InGaAs (In content 62.5%)/InAsP (P content 18.75%) heterostructure (substrate: InAs(001)) by ML-HSE06 + SOC (remark: this method failed a lab check) => CBO (InAs₀.₈₁₂₅P₀.₁₈₇₅ − In₀.₆₂₅Ga₀.₃₇₅As) 0.1 eV